Estimated by a model fitted to DFT

h-BN [P6₃/mmc], Cᵢ–Fᵢ complex by ML-predicted HSE06 -> binding energy (positive if they attract) (between neutral defects) 3.69 eV
bixbyite In₂O₃, S-for-O substitution next to a vanadium interstitial defect by ML-estimated HSE06 -> binding energy (positive if they attract) (between neutral defects) 0.22 eV
Si₂N₂O [Cmc2₁], Fe_Si–Sc_Si complex by ML-estimated HSE06 -> binding energy (positive if they attract) (Fermi level at the conduction band's bottom) -1.23 eV
wurtzite GaN [P63mc], Hf on Ga's site next to Mg on Ga's site by ML-predicted HSE06 -> binding energy (positive if they attract) (between neutral defects) 3.61 eV
tetragonal TiSrO₃, Na_Sr–Cuᵢ complex by surrogate HSE06 -> binding energy (positive if they attract) (Fermi level at the host's own trapped hole's level) 0.54 eV
4H-SiC, Bi_Si–Fᵢ complex by estimated HSE06 -> binding energy (positive if they attract) (Bi_Si(+1) + F_i(+1) → Bi_Si–F_i(+2)) -0.24 eV
cubic Sc2O3 [Ia-3], Ga on Sc's site next to P on Sc's site by estimated HSE06 -> binding energy (positive if they attract) (between neutral defects) 0.39 eV
rhombohedral LaAlO3 [R-3c], Si on Al's site next to interstitial vanadium (V, which isn't a vacancy) by ML-HSE06 -> binding energy (positive if they attract) (Fermi level at the valence band's top) -0.4 eV
alpha-Ge, As_Ge–Zn_Ge complex by ML-predicted HSE06 -> binding energy (positive if they attract) (As_Ge(+1) + Zn_Ge(-2) → As_Ge–Zn_Ge(-1)) 0.87 eV
zinc-blende GaAs [F-43m], Zr on Ga's site next to interstitial C by surrogate HSE06 -> binding energy (positive if they attract) (Zr_Ga(+1) + C_i(0) → Zr_Ga–C_i(+1)) 0.43 eV
diamond cubic Si [Fd3̄m], B_Si–Liᵢ complex by estimated HSE06 -> binding energy (positive if they attract) (between neutral defects) 1.48 eV
Cu2O [Pn-3m], Cl on O's site next to Zr on Cu's site by estimated HSE06 -> binding energy (positive if they attract) (Cl_O(+1) + Zr_Cu(+1) → Cl_O–Zr_Cu(+2)) -0.51 eV
zinc-blende Si₀.₅Ge₀.₅, Se_Ge–Coᵢ complex, long-range-ordered alloy by estimated HSE06 -> binding energy (positive if they attract) (Se_Ge(+1) + Co_i(+1) → Se_Ge–Co_i(+2)) -0.06 eV
anatase TiO₂ [I4₁/amd], Hf_Ti–Zn_Ti complex by ML-estimated HSE06 -> binding energy (positive if they attract) (between neutral defects) 0.1 eV
hexagonal La₂O₃ [P3̄m1], Lu_La–N_O complex by surrogate HSE06 -> binding energy (positive if they attract) (between neutral defects) 0.04 eV
HfSiO₄ [I4₁/amd], In_Si–Fᵢ complex by ML-estimated HSE06 -> binding energy (positive if they attract) (In_Si(0) + F_i(+1) → In_Si–F_i(+1)) 0.9 eV
ordered Hf₀.₅Zr₀.₅O₂ [Pc], Sr_Hf–Sr_Zr complex, long-range-ordered alloy by surrogate HSE06 -> binding energy (positive if they attract) (Sr_Hf(-2) + Sr_Zr(-2) → Sr_Hf–Sr_Zr(-4)) -0.51 eV
cubic Y₂O₃, F_O–S_O complex by estimated HSE06 -> binding energy (positive if they attract) (F_O(+1) + S_O(0) → F_O–S_O(+1)) 0.21 eV
zinc-blende AlAs [F-43m], K on Al's site next to O on As's site by ML-predicted HSE06 -> binding energy (positive if they attract) (Fermi level at mid-gap) 2.54 eV
zinc-blende InP, La_In–W_In complex by ML-predicted HSE06 -> binding energy (positive if they attract) (La_In(0) + W_In(+3) → La_In–W_In(+3)) 0.06 eV
alpha-SnO [P4/nmm], C on O's site next to Cd on Sn's site by surrogate HSE06 -> binding energy (positive if they attract) (C_O(0) + Cd_Sn(0) + 2 h⁺ → C_O–Cd_Sn(+2)) 2.57 eV
wurtzite ZnO [P63mc], Zr on Zn's site next to interstitial Zn by ML-HSE06 -> binding energy (positive if they attract) (Zr_Zn(+2) + Zn_i(+2) + 2 e⁻ → Zr_Zn–Zn_i(+2)) -0.63 eV
monoclinic HfO₂ [P2₁/c], Liᵢ–Naᵢ complex by ML-predicted HSE06 -> binding energy (positive if they attract) (Li_i(+1) + Na_i(+1) → Li_i–Na_i(+2)) -0.07 eV
sapphire (Al₂O₃), C_Al–Fᵢ complex by ML-HSE06 -> binding energy (positive if they attract) (C_Al(-3) + F_i(-1) → C_Al–F_i(-4)) -0.28 eV
α-quartz SiO2 [P3221], Ag on Si's site next to Te on O's site by surrogate HSE06 -> binding energy (positive if they attract) (Ag_Si(+1) + Te_O(+2) → Ag_Si–Te_O(+3)) 6.74 eV
2H-WSe₂ [P6₃/mmc], F_Se–Si_W complex by estimated HSE06 -> binding energy (positive if they attract) (F_Se(+1) + Si_W(-2) → F_Se–Si_W(-1)) 1.64 eV
zinc-blende CdTe [F-43m], F on Te's site next to I on Te's site by surrogate HSE06 -> binding energy (positive if they attract) (F_Te(-1) + I_Te(+1) → F_Te–I_Te(0)) 0.62 eV
CuAu-I ordered InGaAs2 [P-4m2], C on As's site next to W on Ga's site, an ordered alloy by ML-predicted HSE06 -> binding energy (positive if they attract) (C_As(-1) + W_Ga(+1) → C_As–W_Ga(0)) 0.44 eV
ZnGaInO₄ [P2/m], Ag_In–v_Ga complex, long-range-ordered alloy by ML-predicted HSE06 -> binding energy (positive if they attract) (Ag_In(+1) + v_Ga(0) → Ag_In–v_Ga(+1)) 1.11 eV
rutile SnO₂ [P4₂/mnm], La_Sn–Mo_Sn complex by estimated HSE06 -> binding energy (positive if they attract) (between neutral defects) 2.7 eV
c-BAs, C_As–In_B complex by ML-HSE06 -> binding energy (positive if they attract) (C_As(-1) + In_B(0) → C_As–In_B(-1)) 0.67 eV
monoclinic ZrO₂ [P2₁/c], Coᵢ–Nᵢ complex by ML-HSE06 -> binding energy (positive if they attract) (Co_i(-1) + N_i(-2) → Co_i–N_i(-3)) 0.24 eV